# Values estimated by a neural network for real and hypothetical materials (not first-principles results)

Within ML-DFT-r2SCAN, Hf2Mg8Sn2SbRh6 in P21 is found to have an estimated bandgap energy of 0.00 eV. BaZnAsO in P-3m1, trigonal was studied in ML-r2SCAN+U, where its formation energy from the elements equals -1.58 eV atom⁻¹. Within ML-DFT-r2SCAN, BiCu4O3 in P-1 is found to have a direction-averaged coefficient of linear thermal expansion (CLTE) at 300 K of 9.2 10⁻⁶/K. amorphous Ru93P7 oxide was studied in ML-r2SCAN+rVV10 (remark: a learned potential made the glass), where its energy of formation ΔEf equals -1.55 eV atom⁻¹.